Surrogate-model predictions

{"formula": "cuprite Cu2O(110)/tetragonal GeO2(110)", "xc": "ML-predicted r2SCAN+rVV10", "work of separation [J/m²]": 1.03}
{"formula": "P6/mmm TiB2(10-11) on P21 Te2O5(100)", "xc": "ML-predicted r2SCAN+rVV10", "remark": "this method failed a lab check: work of separation", "work of separation [J/m²]": 3.23}
{"formula": "cubic Ir(111)/hexagonal CuS(0001)", "xc": "ML-predicted r2SCAN+rVV10", "work of separation [J/m²]": 2.24}
{"formula": "hexagonal V2AlC(0001)/cubic Mo3Ge(100)", "xc": "ML-predicted r2SCAN+rVV10", "work of separation [J/m²]": 4.94}